Estimates, from a fitted model

For each compound: ML-estimated band gap [eV]; ML-estimated Debye θ [K]
Mg2ScTi2N5: 1.90 750
Ba2NbN3: 2.27 270
Rb2ZrSe3: 1.77 160
Sr1.9Ba0.1MgB2O6: 7.12 470
GdCrPO6: 2.55 470
Ga2ScP3O12: 6.13 530
GeSe1.8O0.2: 2.26 190
F6Cd4S: 3.77 260
LiMg0.92Ni0.08VO4: 2.87 600
BiMnO(RhO4): 1.06 370
Ni2In0.99Ga0.01SbO6: 2.49 490
La0.9216Ca0.0384FeO3: 2.20 470
YCdAgSe3: 1.87 190
Ni2Se3O8 (space group C2/c): 4.11 370
RbEuBr3: 2.96 140
Cr8Ag2Hg3O19: 1.39 350
K0.98Cs0.02LuS2: 4.04 290
Cs3SeI0.4Br0.6: 3.46 120
Fe0.3Co0.7AgO2: 1.51 340
Cs3.6Rb0.4HgSe4HO0.5: 1.77 120
CdBr1.4F0.6: 4.40 170
diphosphorus trisulfide: 3.11 230
LaMg2H7Li: 2.88 540
NdSrPO: 1.78 330